According to ML-HSE06 hybrid DFT, substitutional nickel on the phosphorus site in cubic BP (F-43m) (remark: further charges may be stable) has a transition level above valence band (0/-1) of 0.89 eV. At the ML-r²SCAN with HSE06 band edges level, a bismuth vacancy defect in eulytine-type Bi<sub>4</sub>Ge<sub>3</sub>O<sub>12</sub> (remark: further charges may be stable) shows a transition level above valence band (0/-1) of 1.36 eV. According to ML-r²SCAN with HSE06 band edges, a chromium vacancy defect in tetragonal Sn<sub>2</sub>Ag<sub>2</sub>Cr<sub>2</sub>Te<sub>5</sub>O<sub>21</sub> (I-42d) (remark: further charges may be stable) has a transition level above valence band (0/-1) of 0.98 eV. According to ML-HSE06 hybrid DFT, a tin vacancy defect in tetragonal Sn<sub>2</sub>PtRuNb<sub>2</sub> (I-42d) (remark: further charges may be stable) has a transition level above valence band (0/-1) of 0.64 eV. According to ML-r²SCAN with HSE06 band edges, substitutional carbon on the arsenic site in rhombohedral GaBeAsS (R3m) (remark: further charges may be stable) has a transition level above valence band (0/-1) of 0.03 eV. According to ML-r²SCAN+rVV10 with HSE06 band edges, a selenium vacancy defect in monoclinic Mg<sub>3</sub>SSe<sub>2</sub> (Cc) (remark: further charges may be stable) has a transition level above valence band (0/-1) of 3.87 eV. At the ML-HSE06 hybrid DFT level, H vacancy in C12H18Al2Sm6S2 (C2/c) (remark: further charges may be stable; 4f levels left out) shows a transition level above valence band (0/-1) of 2.19 eV. At the ML-r²SCAN with HSE06 band edges level, substitutional lithium on the zinc site in rhombohedral Zn<sub>4</sub>CdSe<sub>5</sub> (R3m) (remark: further charges may be stable) shows a transition level above valence band (0/-1) of 0.10 eV. At the ML-r²SCAN+rVV10 with HSE06 band edges level, substitutional magnesium on the cadmium site in tetragonal GaCd<sub>2</sub>AgSe<sub>4</sub> (I-42m) (remark: further charges may be stable) shows a transition level above valence band (0/-1) of 2.07 eV. At the ML-r²SCAN with HSE06 band edges level, an oxygen vacancy defect in monoclinic SrW<sub>4</sub>O<sub>16</sub>P<sub>2</sub> (P2/m) (remark: further charges may be stable) shows a transition level above valence band (0/-1) of 1.58 eV. At the ML-r²SCAN+rVV10 with HSE06 band edges level, substitutional lithium on the mercury site in tetragonal ZnHgMg<sub>2</sub>Se<sub>4</sub> (I-42m) (remark: further charges may be stable) shows a transition level above valence band (0/-1) of 0.38 eV. According to ML-DD-RSH-CAM, substitutional chromium on the tellurium site in monoclinic GeTe<sub>2</sub>O<sub>6</sub> (P2<sub>1</sub>/c) (remark: further charges may be stable) has a transition level above valence band (0/-1) of 2.78 eV. At the ML-r²SCAN with HSE06 band edges level, a barium vacancy defect in orthorhombic ScCuBaS<sub>3</sub> (Cmcm) (remark: further charges may be stable) shows a transition level above valence band (0/-1) of 0.02 eV. At the ML-HSE06 hybrid DFT level, substitutional arsenic on the thallium site in rhombohedral Sn<sub>6</sub>Tl<sub>6</sub>MgCs<sub>6</sub> (R-3) (remark: further charges may be stable) shows a transition level above valence band (0/-1) of 1.08 eV. According to ML-r²SCAN+rVV10 with HSE06 band edges, substitutional cadmium on the aluminum site in tetragonal AlPS<sub>4</sub> (P-42c) (remark: further charges may be stable) has a transition level above valence band (0/-1) of 1.07 eV. At the ML-DD-RSH-CAM level, substitutional magnesium on the aluminum site in hexagonal AlSb (P6<sub>3</sub>mc) (remark: further charges may be stable) shows a transition level above valence band (0/-1) of 0.03 eV. At the ML-HSE06 hybrid DFT level, a sulfur vacancy defect in triclinic TiLi<sub>2</sub>S<sub>3</sub> (P-1) (remark: further charges may be stable) shows a transition level above valence band (0/-1) of 1.70 eV. At the ML-DD-RSH-CAM level, Te on Zn's site in ZnGa2Te4 (I-4) (remark: further charges may be stable) shows a transition level above valence band (0/-1) of 1.36 eV. According to ML-r²SCAN+rVV10 with HSE06 band edges, an iodine vacancy defect in antiperovskite K<sub>3</sub>OI (remark: further charges may be stable) has a transition level above valence band (0/-1) of 2.10 eV. At the ML-DD-RSH-CAM level, I vacancy in Sr(OH)I (P1) (remark: further charges may be stable) shows a transition level above valence band (0/-1) of 5.63 eV. According to ML-r²SCAN+rVV10 with HSE06 band edges, substitutional arsenic on the tellurium site in triclinic BeAl<sub>2</sub>Si<sub>3</sub>Sn<sub>3</sub>Te<sub>13</sub> (P1) (remark: further charges may be stable) has a transition level above valence band (0/-1) of 0.08 eV. According to ML-HSE06 hybrid DFT, a tellurium vacancy defect in tetragonal Sr<sub>3</sub>ZnTe<sub>4</sub> (I4/mcm) (remark: further charges may be stable) has a transition level above valence band (0/-1) of 1.98 eV. According to ML-HSE06 hybrid DFT, a nitrogen vacancy defect in hexagonal ScHf<sub>3</sub>YN<sub>6</sub> (P-6) (remark: further charges may be stable) has a transition level above valence band (0/-1) of 1.90 eV. According to ML-r²SCAN with HSE06 band edges, Sn vacancy in Al7Sn2GeSiSb7 (P3m1) (remark: further charges may be stable) has a transition level above valence band (0/-1) of 0.46 eV.